Values estimated by a neural network:

Calculations on trigonal W2AgTl3O8 (P-3m1) with ML-r2SCAN yield an estimated band gap of 3.51 eV. With ML-r2SCAN, we obtain for the tetragonal CuIr2B2 (001) surface (I4/mmm) an adsorption energy E_ads of O at the r2SCAN level of 0.01 eV.